| Formula | Space group | System | Theory | Remark | Result |
|---|---|---|---|---|---|
| amorphous Si96B4 oxynitride with 61% N | - | - | ML-r2SCAN meta-GGA | a learned potential made the glass | static dielectric constant 6.65 |
| Hf3Zn3LuF21 | C2/c | Zn–Hf exchange defect, charge: 0 | ML-r2SCAN meta-GGA | - | energy to exchange two nearby atoms 1.29 eV |
| F-43m BeSe(110) on I4/mmm SrO2(001) | - | - | ML-r2SCAN+rVV10 | this method failed a lab check | work of separation 0.34 J/m² |
| GaAs1−xSbx (x = 0.5)/Al0.625Ga0.375As0.1875P0.8125, strained to InP (001) | - | - | ML-HSE06+SOC | this method failed a lab check | electron barrier from the first layer into the second -0.09 eV |
| MgAg2GeTe4 | I-4 | at 300 kelvin | ML-r2SCAN meta-GGA | - | isotopically pure lattice thermal conductivity 0.97 W/(m K) |
| LaNaP2S6 | P-1 | - | ML-r2SCAN meta-GGA | - | electronic permittivity 5.01 |
| (In2O3)0.308(SnO2)0.601(Ga2O3)0.091 glass | - | - | ML-r2SCAN+rVV10 | a learned potential made the glass | formation energy -1.80 eV/atom |
| single-layer SnSe supported on Ta(100) | - | - | ML-r2SCAN+rVV10 with HSE06 band edges | this method failed a lab check | electron barrier 0.71 eV |
| MnSc2Si2(20-1) | C2/m | - | ML-r2SCAN meta-GGA | - | work function 3.18 eV |
| Cu(OCN)2 | P-1 | (101) surface, from the bulk band edges | ML-r2SCAN+rVV10 | - | ionization energy 6.91 eV |
| ZrCuTlSe3 | Cmcm | temperature: 300 | ML-r2SCAN+rVV10 | - | mean lattice thermal conductivity with one isotope of each element at 300 K by the Boltzmann equation in r2SCAN 1.17 W/(m K) |
| NbAl2O5(110) | Pnnm | from the bulk band edges | ML-HSE06 hybrid DFT | - | ionization energy 5.44 eV |
| Sc2GdN3 | P-3m1 | - | ML-DFT (PBEsol) | - | phonon-limited resistivity at 300 K 37.1 μΩ cm |
| C14F8Br2 | C2/c | - | ML-r2SCAN+rVV10 | - | formation energy -0.49 eV/atom |
| As2Te2Se | R-3m | zinc atom occupying an arsenic lattice site | an ML model of the study of a defect (r2SCAN+rVV10, against HSE06's band edges) | further charges may be stable | defect's formation energy in mid-gap, under the growth that favours it 0.45 eV |
| C9H8ClScPa3O3 | Cc | - | ML-r2SCAN+rVV10 | - | estimated band gap 0.00 eV |
| Pt3Ge(211) [I4/mcm] on a SrIn2O4(101) [Pnma] substrate | - | - | ML-r2SCAN+rVV10 | this method failed a lab check | work of separation 1.86 J/m² |
| Zr(10-11) [P6_3/mmc] on a CsBr(110) [Pm-3m] substrate | - | - | ML-r2SCAN+rVV10 with HSE06 band edges | this method failed a lab check | electron barrier 1.15 eV |
| Cs2CdS2 | Ibam | temperature: 300 | ML-r2SCAN+rVV10 | - | mean lattice thermal conductivity with one isotope of each element at 300 K by the Boltzmann equation in r2SCAN 0.79 W/(m K) |
| bismuth phosphate (BiPO4) | P2_1/c | - | ML-DD-RSH-CAM with spin-orbit coupling | - | estimated band gap 5.93 eV |
| Rh3In | Pm-3m | Rh–In exchange defect, charge: 0 | ML-r2SCAN meta-GGA | - | energy to exchange two nearby atoms 0.97 eV |
| W2YbLiO8 | P2/c | - | ML-r2SCAN+rVV10 | - | shear modulus 45.6 GPa |
| ZrN(100) [Fm-3m] on a Cu3NbSe4(100) [P-43m] substrate | - | - | ML-r2SCAN+rVV10 with HSE06 band edges | this method failed a lab check | electron barrier 0.38 eV |
| RbCuMgS2 | Cmme | - | ML-r2SCAN and r2SCAN+rVV10 | - | static dielectric constant 7.8 |